Estimates for ideal, clean interfaces

{"compound": "silica(101) [P41212] with a monoclinic tin niobate (001) overlayer", "method": "ML-r2SCAN+rVV10", "interface separation energy [J/m²]": 2.32}
{"compound": "rhombohedral RbNdSe2(0001) with a tetragonal silver indium selenide (101) overlayer", "method": "ML-r2SCAN+rVV10", "interface separation energy [J/m²]": 0.34}
{"compound": "cubic vanadium nitride (100) with a tetragonal manganese aluminum (001) overlayer", "method": "ML-r2SCAN+rVV10", "interface separation energy [J/m²]": 4.62}
{"compound": "I4/mmm MoSi2(001) on Fm-3m TbN(100)", "method": "ML-r2SCAN+rVV10", "remark": "this method failed a lab check: work of separation", "interface separation energy [J/m²]": 1.86}
{"compound": "P63/mmc Zr(0001) on Im-3m K(110)", "method": "ML-r2SCAN+rVV10", "interface separation energy [J/m²]": 0.94}
{"compound": "hexagonal hafnium(10-10) with a cubic LaMg3(111) overlayer", "method": "ML-r2SCAN+rVV10", "interface separation energy [J/m²]": 2.43}
{"compound": "cubic Ni3Ge(111) with a cubic yttrium dihydride (111) overlayer", "method": "ML-r2SCAN+rVV10", "interface separation energy [J/m²]": 2.46}
{"compound": "tetragonal SrCu2O2(100) with a hexagonal aluminum nitride (11-20) overlayer", "method": "ML-r2SCAN+rVV10", "interface separation energy [J/m²]": 2.62}
{"compound": "Im-3m Fe(100) on Pm-3m BaZrO3(110)", "method": "ML-r2SCAN+rVV10", "remark": "this method failed a lab check: work of separation", "interface separation energy [J/m²]": 1.27}
{"compound": "cubic NdCd(111) with a cubic TbZn(100) overlayer", "method": "ML-r2SCAN+rVV10", "interface separation energy [J/m²]": 2.51}
{"compound": "orthorhombic yttrium monosilicide (001) with a cubic lanthanum(100) overlayer", "method": "ML-r2SCAN+rVV10", "interface separation energy [J/m²]": 1.91}
{"compound": "orthorhombic lanthanum indate (100) with an orthorhombic strontium stannate (001) overlayer", "method": "ML-r2SCAN+rVV10", "interface separation energy [J/m²]": 2.8}
{"compound": "hexagonal lead iodide (0001) [4H polytype] with a hexagonal dihafnium sulfide (10-10) overlayer", "method": "ML-r2SCAN+rVV10", "remark": "this method failed a lab check: work of separation", "interface separation energy [J/m²]": 0.76}
{"compound": "rhombohedral RbSmSe2(10-14) with a hexagonal aluminum diboride (10-11) overlayer", "method": "ML-r2SCAN+rVV10", "remark": "this method failed a lab check: work of separation", "interface separation energy [J/m²]": 0.74}
{"compound": "cubic strontium oxide (100) with a rhombohedral sodium yttrium sulfide (10-14) overlayer", "method": "ML-r2SCAN+rVV10", "interface separation energy [J/m²]": 0.7}
{"compound": "Pbam Pb3O4(110) on P21/c NdPO4(010)", "method": "ML-r2SCAN+rVV10", "interface separation energy [J/m²]": 0.53}